Surrogate-model predictions

{"compound": "P-3m1 Ag2F(10-10) on Fd-3m CoCr2O4(100)", "method": "estimated r2SCAN+rVV10", "remark": "this method failed a lab check: work of separation", "ideal work of separation (W_sep) [J m⁻²]": 1.95}
{"compound": "P6/mmm YSi2 (10-11)/Fm-3m CaF2 (110) junction", "method": "estimated r2SCAN+rVV10", "remark": "this method failed a lab check: work of separation", "ideal work of separation (W_sep) [J m⁻²]": 0.68}
{"compound": "Pnma LaRhO3 (110)/Pnma Sr2Sn (100) junction", "method": "estimated r2SCAN+rVV10", "ideal work of separation (W_sep) [J m⁻²]": 2.44}
{"compound": "Pm-3m Ti3AlN (100)/C2/m Ga2O3 (100) junction", "method": "estimated r2SCAN+rVV10", "remark": "this method failed a lab check: work of separation", "ideal work of separation (W_sep) [J m⁻²]": 2.54}
{"compound": "P63/mmc Mg (0001)/P6/mmm YB2 (10-11) junction", "method": "estimated r2SCAN+rVV10", "ideal work of separation (W_sep) [J m⁻²]": 1.53}
{"compound": "Pnma Ru4Si3(010) on P-62m TaN(10-10)", "method": "estimated r2SCAN+rVV10", "ideal work of separation (W_sep) [J m⁻²]": 3.74}
{"compound": "Pm-3m YZn (100)/Im-3m K (100) junction", "method": "estimated r2SCAN+rVV10", "ideal work of separation (W_sep) [J m⁻²]": 0.88}
{"compound": "Pmmn Ag3Sn (001)/Im-3m Ta (100) junction", "method": "estimated r2SCAN+rVV10", "ideal work of separation (W_sep) [J m⁻²]": 3.07}
{"compound": "P-62m Pd2Si(10-10) on P63mc GaN(10-10)", "method": "estimated r2SCAN+rVV10", "remark": "this method failed a lab check: work of separation", "ideal work of separation (W_sep) [J m⁻²]": 2.29}
{"compound": "Ia-3 In2O3 (100)/Fm-3m LiCl (100) junction", "method": "estimated r2SCAN+rVV10", "ideal work of separation (W_sep) [J m⁻²]": 0.68}
{"compound": "I4/mcm Fe2B (001)/R-3m B (01-12) junction", "method": "estimated r2SCAN+rVV10", "remark": "this method failed a lab check: work of separation", "ideal work of separation (W_sep) [J m⁻²]": 4.28}
{"compound": "Fd-3m YIr2 (111)/Pm-3n Cr3Si (100) junction", "method": "estimated r2SCAN+rVV10", "ideal work of separation (W_sep) [J m⁻²]": 4.25}